Learned estimates of DFT results for materials that may not exist (not simulated directly)

ML-r²SCAN run on W0.7Ni0.3 metallic glass (remark: a learned potential made the glass) finished: mean number of nearest neighbours = 12.6
ML-r2SCAN+rVV10 run on a-Ca51Hf42O7 (2.180 g/cc) (remark: a learned potential made the glass; the potential biases the coordination) finished: mean number of nearest neighbours = 9.1
ML-r²SCAN run on amorphous Mo65Ti23Si12 (remark: a learned potential made the glass) finished: mean number of nearest neighbours = 12.7
ML-r²SCAN run on Fe58B27Hf15 metallic glass (remark: a learned potential made the glass) finished: mean number of nearest neighbours = 11.8
ML-r²SCAN run on Co71B24P5 metallic glass (remark: a learned potential made the glass) finished: mean number of nearest neighbours = 11.9
ML-r2SCAN+rVV10 run on a-C0.57H0.43 (2.292 g/cc) (remark: a learned potential made the glass; the potential biases the coordination) finished: mean number of nearest neighbours = 3.6
ML-r2SCAN+rVV10 run on a-Se88Sn12 (remark: a learned potential made the glass) finished: mean number of nearest neighbours = 2.3
ML-r2SCAN+rVV10 run on a-B0.65Si0.31H0.04 (1.987 g/cc) (remark: a learned potential made the glass; the potential biases the coordination) finished: mean number of nearest neighbours = 5.1
ML-r2SCAN+rVV10 run on amorphous Ge15Te14Se71 (remark: a learned potential made the glass) finished: mean number of nearest neighbours = 2.3
ML-r²SCAN run on Fe53Ta38Ni9 metallic glass (remark: a learned potential made the glass) finished: mean number of nearest neighbours = 12.6
ML-r²SCAN run on amorphous B61Nb18Mo21 (remark: a learned potential made the glass) finished: mean number of nearest neighbours = 10.3
ML-r²SCAN run on Zr68B20C12 metallic glass (remark: a learned potential made the glass) finished: mean number of nearest neighbours = 11.0
ML-r²SCAN run on amorphous Nb54Zr18Ta28 (remark: a learned potential made the glass) finished: mean number of nearest neighbours = 12.7
ML-r2SCAN+rVV10 run on a-S34Ge26Sb26Se14 (remark: a learned potential made the glass) finished: mean number of nearest neighbours = 2.8
ML-r2SCAN+rVV10 run on a-Hf58C42 (2.618 g/cc) (remark: a learned potential made the glass; the potential biases the coordination) finished: mean number of nearest neighbours = 6.4
ML-r2SCAN+rVV10 run on a-Ni71N29 (1.759 g/cc) (remark: a learned potential made the glass; the potential biases the coordination) finished: mean number of nearest neighbours = 7.0
ML-r2SCAN+rVV10 run on a-C85Ca8Si7 (2.513 g/cc) (remark: a learned potential made the glass; the potential biases the coordination) finished: mean number of nearest neighbours = 3.6
ML-r2SCAN+rVV10 run on a-S65Se16As13Sb6 (remark: a learned potential made the glass) finished: mean number of nearest neighbours = 2.2
ML-r2SCAN+rVV10 run on a-Te56Ge30Se14 (remark: a learned potential made the glass) finished: mean number of nearest neighbours = 2.6
ML-r2SCAN+rVV10 run on amorphous Ge35Sb31Ta34 (remark: a learned potential made the glass) finished: mean number of nearest neighbours = 7.8
ML-r2SCAN+rVV10 run on amorphous Sb24Sn9Se67 (remark: a learned potential made the glass) finished: mean number of nearest neighbours = 2.6
ML-r²SCAN run on Zr52Hf26Ta22 metallic glass (remark: a learned potential made the glass) finished: mean number of nearest neighbours = 12.4
ML-r2SCAN+rVV10 run on a-Hf68H32 (2.291 g/cc) (remark: a learned potential made the glass; the potential biases the coordination) finished: mean number of nearest neighbours = 7.9
ML-r2SCAN+rVV10 run on a-Te54Ge31As15 (remark: a learned potential made the glass) finished: mean number of nearest neighbours = 2.8
ML-r2SCAN+rVV10 run on a-Ge38Se33Te16Sb13 (remark: a learned potential made the glass) finished: mean number of nearest neighbours = 2.9
ML-r2SCAN+rVV10 run on amorphous Ge31Sb3Te62Sn4 (remark: a learned potential made the glass) finished: mean number of nearest neighbours = 2.8
ML-r²SCAN run on amorphous Co44B39Ba17 (remark: a learned potential made the glass) finished: mean number of nearest neighbours = 9.9
ML-r²SCAN run on amorphous Sn54Mg24B13Zr9 (remark: a learned potential made the glass) finished: mean number of nearest neighbours = 7.5
ML-r2SCAN+rVV10 run on a-Ag46Y26Se17P11 (remark: a learned potential made the glass) finished: mean number of nearest neighbours = 8.2
ML-r²SCAN run on Ni92W8 metallic glass (remark: a learned potential made the glass) finished: mean number of nearest neighbours = 12.3
ML-r2SCAN+rVV10 run on amorphous C49N37Sr14 at 2.803 g/cm³ (remark: a learned potential made the glass; the potential biases the coordination) finished: mean number of nearest neighbours = 4.0
ML-r²SCAN run on a-Fe60P24B16 (remark: a learned potential made the glass) finished: mean number of nearest neighbours = 10.8